Estimates for ideal, clean interfaces

estimated r2SCAN+rVV10 gives the PdHg(110) (P4/mmm)/aluminum diboride (0001) (P6/mmm) interface a work of separation of 2.72 J/m^2. estimated r2SCAN+rVV10 gives the zirconia(111) (Fm-3m)/indium nitride (0001)A (P63mc) interface a work of separation of 1.74 J/m^2. estimated r2SCAN+rVV10 gives the sodium(110) (Im-3m)/Sr3GeO(100) (Pnma) interface (remark: this method failed a lab check: work of separation) a work of separation of 0.43 J/m^2. estimated r2SCAN+rVV10 gives the lithium iodide (110) (Fm-3m)/RbTbS2(10-14) (R-3m) interface a work of separation of 0.44 J/m^2.